A fitted model's guesses for known or invented materials.

When amorphous Co77Ti18Y5 (at.%) is calculated with ML-r²SCAN (remark: a learned potential made the glass), the mass density is 7.69 g/cm³.
We ran ML-r2SCAN+rVV10 on amorphous Ge57Te43 (at.%) (remark: a learned potential made the glass) and found that its mass density is 5.48 g/cm³.
When amorphous As19P25Se27S29 (at.%) is calculated with ML-r2SCAN+rVV10 (remark: a learned potential made the glass), the mass density is 3.33 g/cm³.
We ran ML-r2SCAN+rVV10 on amorphous Al0.7Sc0.3O0.26N0.83 (remark: a learned potential made the glass) and found that its mass density is 3.30 g/cm³.
When amorphous In12Ge36Sb7Te45 (at.%) is calculated with ML-r2SCAN+rVV10 (remark: a learned potential made the glass), the mass density is 5.69 g/cm³.
When amorphous Mg17Ge52Sb10Se21 (at.%) is calculated with ML-r2SCAN+rVV10 (remark: a learned potential made the glass), the mass density is 4.81 g/cm³.
When amorphous TaO1.38N0.74 is calculated with ML-r2SCAN+rVV10 (remark: a learned potential made the glass), the mass density is 8.63 g/cm³.
We ran ML-r2SCAN+rVV10 on amorphous Nb2O5–HfO2–MgO (40.8 mol% Nb2O5, 45.1 mol% HfO2, 14.1 mol% MgO) (remark: a learned potential made the glass) and found that its mass density is 5.79 g/cm³.
We ran ML-r2SCAN+rVV10 on amorphous ZnO–La2O3–SiO2 (65.5 mol% ZnO, 13 mol% La2O3, 21.5 mol% SiO2) (remark: a learned potential made the glass) and found that its mass density is 5.22 g/cm³.
When amorphous Hf85Sr15 oxide is calculated with ML-r2SCAN+rVV10 (remark: a learned potential made the glass), the mass density is 8.66 g/cm³.
We ran ML-r2SCAN+rVV10 on amorphous Ta2O5–Bi2O3–PbO (50 mol% Ta2O5, 16.7 mol% Bi2O3, 33.3 mol% PbO) (remark: a learned potential made the glass) and found that its mass density is 8.09 g/cm³.
We ran ML-r²SCAN on amorphous Fe53As4B17P26 (at.%) (remark: a learned potential made the glass) and found that its mass density is 6.21 g/cm³.
When amorphous Si49Te44P7 oxide is calculated with ML-r2SCAN+rVV10 (remark: a learned potential made the glass), the mass density is 3.92 g/cm³.
When amorphous Hf67Al13Si10Mo10 oxide is calculated with ML-r2SCAN+rVV10 (remark: a learned potential made the glass), the mass density is 7.56 g/cm³.
When amorphous Ta16Ge22Te14Se48 (at.%) is calculated with ML-r2SCAN+rVV10 (remark: a learned potential made the glass), the mass density is 5.74 g/cm³.
When amorphous SiO2–Li2O–Ga2O3 (73.4 mol% SiO2, 13.9 mol% Li2O, 12.7 mol% Ga2O3) is calculated with ML-r2SCAN+rVV10 (remark: a learned potential made the glass), the mass density is 2.76 g/cm³.
We ran ML-r2SCAN+rVV10 on amorphous La0.56B0.31Ba0.13O0.59N0.56 (remark: a learned potential made the glass) and found that its mass density is 5.49 g/cm³.
We ran ML-r2SCAN+rVV10 on amorphous Si64Co28Mg8 oxynitride with 50% N (remark: a learned potential made the glass) and found that its mass density is 3.37 g/cm³.
When amorphous N43Si57 is calculated with ML-r²SCAN (remark: a learned potential made the glass), the mass density is 3.31 g/cm³.
We ran ML-r2SCAN+rVV10 on amorphous Si65Y35 oxynitride with 56% N (remark: a learned potential made the glass) and found that its mass density is 3.82 g/cm³.
We ran ML-r2SCAN+rVV10 on amorphous SnO2–SiO2–B2O3 (55.7 mol% SnO2, 41.2 mol% SiO2, 3.1 mol% B2O3) (remark: a learned potential made the glass) and found that its mass density is 4.46 g/cm³.
When amorphous Nb2O5–Ta2O5–ZrO2 (25.6 mol% Nb2O5, 24.8 mol% Ta2O5, 49.6 mol% ZrO2) is calculated with ML-r2SCAN+rVV10 (remark: a learned potential made the glass), the mass density is 5.84 g/cm³.
We ran ML-r²SCAN on amorphous Zr81P16B3 (remark: a learned potential made the glass) and found that its mass density is 6.27 g/cm³.
When amorphous La18Bi14Ge26Se42 (at.%) is calculated with ML-r2SCAN+rVV10 (remark: a learned potential made the glass), the mass density is 5.81 g/cm³.